Eu3Co3SiGe2O15 in No. 55; ML-r2SCAN; J_s: 0.708 T
Al3CuPt3Ge2 in R-3m; ML-r2SCAN; interband ε_2 at 3 eV: 9.6
La-Cu-Ga compound La3Cu4Ga4 in No. 10; ML-r2SCAN; elastic tensor component C11: 111 GPa
zirconium vanadium gallium antimonide (ZrVGaSb) in No. 64; ML-r2SCAN; elastic tensor component C66: 62.8 GPa
strontium lanthanum manganese selenide (SrLaMn2Se5) in No. 123; ML-r2SCAN+rVV10; cohesive energy E_c: 4.48 eV/atom
ordered BaSe0.5S0.5 in No. 166, Se-site La, growth conditions giving the lowest defect formation energy; ML-r2SCAN+rVV10 with HSE06 band edges (remark: further charges may be stable); ΔE_f(q = 0) with the Fermi energy at the VBM: 2.20 eV
Mn-Pd-Ru-Pt compound Mn3PdRu4Pt in No. 44; ML-r2SCAN; J_s: 0.006 T
Sc-Pt-Al compound ScPtAl in No. 62; ML-r2SCAN; reflectance (λ = 450 nm): 47.9 %
Sr3Te2Se in No. 139; ML-r2SCAN + spin-orbit coupling; CB spin-splitting coefficient α: 0.0000 eV Å
magnesium indium ruthenium sulfide (MgIn2RuS6) in No. 15, T = 300 K; ML-r2SCAN; lattice contribution to the thermal diffusivity: 1.74 mm²/s
scandium vanadium silicide (ScVSi) in No. 129; ML-r2SCAN; maximum local magnetic moment: 0.342 μ_B
RaCrP2O7 in No. 2; ML-r2SCAN+U; mass per unit volume: 4.94 g/cm^3
Mn-Zn compound Mn7Zn in No. 225; ML-r2SCAN; reflectance (λ = 650 nm): 48.1 %
platinum germanide (Pt3Ge5) in No. 31; ML-r2SCAN; volume-specific absorption cross-section σ_abs/V of a small sphere in H₂O (400–700 nm): 9.9 μm²/μm³
GaC2P in No. 26; ML-r2SCAN; magnetization M: 0.000 μB/atom
La-Mg-Rh compound La5Mg4Rh in No. 123; ML-r2SCAN; hyperbolic window width: 0.000 eV
Co-Au-In compound CoAu6In in No. 123; ML-r2SCAN; bare Drude plasma energy: 5.44 eV
Li3SnBiS4O in P3m1, O on S's site, in the growth that favours it most; ML-r2SCAN+rVV10 with HSE06 band edges (remark: further charges may be stable); ΔE_f(q = +1) with the Fermi energy at the VBM: 0.81 eV
NPtCuGa in No. 47; ML-r2SCAN; lowest plasmon frequency: 15.0 eV
rubidium thallium platinum sulfide (RbTlPtS2) in No. 44; ML-r2SCAN+rVV10; c-axis electron effective mass: 1.28 mₑ
LiSrYMoO6 in No. 7; ML-r2SCAN; magnetization M: 0.000 μB/atom
Ba-Ag-In-Zn compound Ba4Ag2InZn in No. 166; ML-r2SCAN; elastic tensor component C44: 11.3 GPa
lanthanum scandium germanide (La3Sc2Ge15) in No. 202; ML-r2SCAN; interband ε_2 at 3 eV: 18.4
sodium copper oxide (Na9Cu7O8) in No. 38; ML-r2SCAN+U; energy separation to the next conduction band of the same spin: 0.17 eV
SGe in No. 19; ML-r2SCAN+rVV10; atomic volume: 22.3 Å³ per atom
Cr3Sn6S3Br4O16 in No. 2; ML-r2SCAN+rVV10 and r2SCAN; polaronic binding energy of a conduction electron: 131 meV
Fe-Co-Pd compound FeCo4Pd7 in No. 123; ML-r2SCAN; J_s: 1.006 T
yttrium silver iridium arsenide (Y2AgIr4As3) in No. 115; ML-r2SCAN; reflectance (λ = 650 nm): 49.7 %
Hf-Al compound HfAl4 in No. 139; ML-r2SCAN; phonon free energy F_ph(600 K): -110 meV per atom
TaWOs6 in P4/mmm; ML-r2SCAN; predicted E_g^SOC: 0.00 eV
Ta-Cu-Pd-Pt compound TaCu2PdPt2 in No. 2; ML-r2SCAN; reflectance (λ = 550 nm): 55.7 %
cesium rubidium cadmium bromide (CsRb2CdBr5) in No. 140; ML-r2SCAN+rVV10 shifted to the HSE06 gap; n(E ⊥ c) at 589 nm: 1.76